{"compound": "Y24In7ScO48", "space_group": "Cm", "method": "ML-hybrid DFT (HSE06)", "net magnetic moment μ [μ_B/atom]": 0.000}
{"compound": "Cs11In11AuI3", "space_group": "R-3c", "method": "ML-r²SCAN+rVV10 shifted to the HSE06 gap", "ordinary-ray index of refraction at a wavelength of 589 nm": 3.31}
{"compound": "Au2MnSiSe4", "space_group": "Pmn21", "method": "ML-DFT (r2SCAN)", "stiffness matrix element C44 [GPa]": 10.4}
{"compound": "amorphous Nb0.51Ca0.37Si0.12OxNy (N/(N+O) = 0.17)", "method": "ML-r²SCAN+rVV10", "remark": "a learned potential made the glass", "mean number of nearest neighbours around a cation": 5.62}
{"compound": "YGaAl", "space_group": "P-6m2", "method": "ML-DFT (r2SCAN)", "DOS at EF with SOC [per eV per atom]": 0.371}
{"compound": "Ho2RuPt3Si4", "space_group": "P-4m2", "method": "ML-DFT (r2SCAN)", "stiffness matrix element C13 [GPa]": 134}
{"compound": "LaRh3Bi", "space_group": "Imma", "method": "ML-DFT (r2SCAN)", "spin-orbit-corrected formation energy per atom [eV/atom]": -0.45}
{"compound": "Na4WSe4S", "space_group": "P21", "method": "ML-DFT (r2SCAN)", "predicted smallest direct band-gap energy Eg,dir [eV]": 1.44}
{"compound": "SrFeTiO6", "space_group": "C2", "method": "ML-r²SCAN+U shifted to the HSE06 gap", "static electronic birefringence": 0.37}
{"compound": "TiPt5Al2", "space_group": "I4/mmm", "method": "ML-DFT (r2SCAN)", "daylight transmittance of a 10 nm film [%]": 14.4}
{"compound": "SmAg3Sc2Se6", "space_group": "C2/m", "method": "ML-hybrid DFT (HSE06)", "remark": "4f levels left out", "predicted smallest direct band-gap energy Eg,dir [eV]": 2.30}
{"compound": "La5RhGa2", "space_group": "Pbam", "method": "ML-DFT (r2SCAN)", "interband part of Im ε(ω) at a photon energy of 0.5 eV": 74}